Calculated results with some random noise added

An O interstitial beside N replacing a Si atom in silicon was studied in approximate HSE06, where its binding energy (Fermi level at the conduction band's bottom) equals 1.02 eV.
Sc occupying one Ga site next to one C atom in place of a host Ga atom in wurtzite GaN was studied in approximate HSE06, where its binding energy associated with C_Ga(+1) + Sc_Ga(0) + e⁻ → C_Ga–Sc_Ga(0) equals 0.11 eV.